Machine-learning estimates, not calculations

ML-estimated r2SCAN+rVV10 run on tetragonal TaAs (001) on top of hexagonal Nb3Se4 (10-10) finished: work of separation = 2.56 J m⁻²